Estimates, from a fitted model

# ML-estimated volume per atom [Å³]; ML-estimated energy of formation [eV/atom]
UCuAg$_2$, 18.6, 0.06
PoBr$_4$, 35, -0.53
Pa$_5$Ag$_3$ (I4/mcm), 23, -0.01
ThO2C, 14.5, -2.79
Pa2Ni2S7, 19.3, -1.32
Th3Se5, 26, -1.98
ThRhAg$_{0.2}$Au$_{0.8}$, 21, -0.80
SrGd2U3PdO14, 13.7, -3.26
NpClO, 18.4, -3.13
NiH$_{10}$S$_2$U$_4$O$_8$, 11.1, -1.74
Th$_2$Ca, 35, -0.04
UGeP, 20, -0.88
KPuCu$_4$O$_{11}$, 13.6, -1.16
K$_2$ThSe$_3$O$_{12}$, 15.3, -1.71
Sr2CrUO6, 13.3, -3.25
UVNaO$_6$, 14.7, -2.80